These calculated values have been blurred a little, so none is exact

Calculations on the first-neighbour pair formed by N occupying one Ge site and a single B atom replacing Ge in diamond-cubic Ge (space group Fd-3m) with approximate HSE06 yield an equilibrium binding energy at the valence band's top of -0.03 eV.